Task: estimate the ML-r²SCAN result for Er<sub>4</sub>Mg<sub>2</sub>ReIr<sub>6</sub>W (#38).
Answer: −ε<sub>1</sub>/ε<sub>2</sub> at 633 nm 0.04

Task: estimate the ML-r²SCAN result for NiPdZnGa (#216).
Answer: −ε<sub>1</sub>/ε<sub>2</sub> at 633 nm 0.39